Estimates from a network trained on simulations (not simulated directly):

ML-r2SCANh run on Ca3Ta2As2O14 [Cc] finished: static relative permittivity = 15.1
ML-r2SCAN meta-GGA run on B22C7 [P1] finished: static relative permittivity = 8.8
ML-r2SCAN meta-GGA run on CuS2Y [P2_12_12_1] finished: static relative permittivity = 16.3
ML-r2SCAN+U and HSE06 run on CrLaO8P2 [P-3] finished: static relative permittivity = 15.4
ML-r2SCANh run on PbBe2(PO4)2 [P21/c] finished: static relative permittivity = 11.9
ML-r2SCAN meta-GGA run on Sr3LaN3 [P21/c] finished: static relative permittivity = 26.0
ML-r2SCAN meta-GGA run on K16Mo7O29 [Pm] finished: static relative permittivity = 6.8
ML-r2SCAN meta-GGA run on N9NbSi2Sr7 [P2_1/m] finished: static relative permittivity = 18.2
ML-r2SCAN meta-GGA run on TbCuOS [P4/nmm] finished: static relative permittivity = 19.3
ML-r2SCAN and HSE06 run on Cu2O29Pb12Pd2V2 [P2_1/m] finished: static relative permittivity = 21.5
ML-r2SCANh run on O4Sc2 [P-3m1] finished: static relative permittivity = 11.6
ML-r2SCAN meta-GGA run on Ag3Co5Pd2S20Sn5 [Pmc2_1] finished: static relative permittivity = 15.5
ML-r2SCAN and r2SCAN+rVV10 run on CrGeTeO8 [C2221] finished: static relative permittivity = 7.3
ML-r2SCAN and HSE06 run on SrCuIrO6 [P312] finished: static relative permittivity = 16.0
ML-r2SCAN and r2SCAN+rVV10 run on Sc2Sn2S5 [P-3m1] finished: static relative permittivity = 60.2
ML-r2SCAN meta-GGA run on N4O9Si6Sr3 [P3] finished: static relative permittivity = 9.8
ML-r2SCAN meta-GGA run on Al2GeTe [I-42d] finished: static relative permittivity = 12.4
ML-HSEsol run on Sr2Te3Zn [Cc] finished: static relative permittivity = 12.1
ML-r2SCAN+U and HSE06 run on AlF6NaNi [P312] finished: static relative permittivity = 4.77
ML-r2SCAN meta-GGA run on RbSrAlF6 [Imma] finished: static relative permittivity = 7.6
ML-HSEsol run on Hg3Mg4Se5Te2 [Pnma] finished: static relative permittivity = 11.2
ML-r2SCAN+U and HSE06 run on Fe3Sb7Se14 [Cc] finished: static relative permittivity = 40.0
ML-r2SCAN meta-GGA run on tetragonal dysprosium niobate finished: static relative permittivity = 18.9
ML-r2SCAN+U+rVV10 and HSE06 run on RbCrCl3 [C2/c] finished: static relative permittivity = 6.6